At the ML-r2SCAN+rVV10 level, trigonal Rb3KSr2Cl8 [#164] shows an electron effective mass of 0.48 m0.

According to ML-r2SCAN+rVV10, monoclinic Pb6Se5S [#12] has an electron effective mass of 0.159 m0.